Surrogate-model predictions for real and hypothetical materials (not calculations).

Within an ML model of a learned potential, a-Si$_{0.78}$Mg$_{0.14}$Y$_{0.08}$O$_x$ is found to have a density of 2.5 g/cc. Migration of the S vacancy in Zr$_6$C$_3$S$_2$ in C2/m (path: the easiest) was studied in ML-r²SCAN on a learned potential's paths, where its migration energy barrier equals 3.2 eV. the Si$_{0.75}$Ge$_{0.125}$Sn$_{0.125}$/Si$_{1-x}$Ge$_x$ (x = 0.03125) interface (substrate: Si$_{0.375}$Ge$_{0.625}$(001)) was studied in ML-HSE06+SOC (remark: this method failed a lab check), where its CBO (Si$_{0.96875}$Ge$_{0.03125}$ relative to Si$_{0.75}$Ge$_{0.125}$Sn$_{0.125}$) equals -0.3 eV. AuPO3 in Pnna was studied in ML-r2SCAN meta-GGA, where its elastic shear modulus equals 11 GPa.